## monoclinic P4V (space group C2/c), V–P exchange defect, charge: 0
ML-r2SCAN results
energy to exchange two nearby atoms: 3.4 eV

## amorphous La85Si15 oxide
ML-r2SCAN with HSE06's shift results
remark: a learned potential made the glass; this method failed a lab check
predicted Tauc gap: 5.2 eV

## triclinic AlCl4Cu (space group P-1)
ML-r2SCAN results
shear modulus: 5 GPa

## orthorhombic AsCa2MgP (space group Cmc2_1)
ML-HSE06 results
electronic permittivity: 7.3

## tetragonal Ba2OTe (001) surface (space group P4/nmm)
ML-r2SCAN results
surface energy: 0.2 J/m2

## monoclinic LuNbO4(010) with a trigonal SiO2(10-10) overlayer
ML-r2SCAN+rVV10 with HSE06 band edges results
valence offset (film less substrate): -0.4 eV

## hexagonal GaSbSr (space group P6_3/mmc), pair of Ga_Sb and Sb_Ga antisite defects, charge: 0
ML-r2SCAN results
energy to exchange two nearby atoms: 1.1 eV

## tetragonal AgBiS2 (100) surface (space group I4_1/amd)
ML-r2SCAN results
ionization energy: 4.6 eV

## orthorhombic In3Pd13 (001) surface (space group Amm2)
ML-RPBE results
adsorption energy of O by RPBE: 1.5 eV

## HgZnHf4C3 (space group P3m1)
ML-r2SCAN results
bulk modulus: 153 GPa

## amorphous H76Mg14Hf10 oxide
ML-r2SCAN+rVV10 results
remark: a learned potential made the glass
formation energy: -2.1 eV/atom

## tetragonal CaGa4I8Sr (space group I-4)
ML-r2SCAN results
bulk modulus: 13 GPa